# Machine-learning estimates for real and hypothetical materials

With ML-DFT (r2SCAN), we obtain for a (101)-oriented Mg₂CoIrP₂ surface [Pm, No. 6] a work function of 3.64 eV.